According to ML-r²SCAN, Li$_4$P$_2$O$_7$ (lithium pyrophosphate) in #15 (remark: without LO-TO splitting) has a highest optical phonon frequency at Γ of 1190 cm-1.

According to ML-r2SCAN+U, Nd$_4$Ti$_3$GeO$_{12}$ in #12 (remark: without LO-TO splitting) has a highest optical phonon frequency at Γ of 716 cm-1.